Estimated by a model fitted to DFT

* alpha-quartz silicon(IV) oxide, Cr at an interstitial site adjacent to a Hf dopant on a Si site (Cr_i–Hf_Si): ML-hybrid DFT (HSE06) (remark: shallow levels aren't counted) E(+/0) - E_VBM 4.54 eV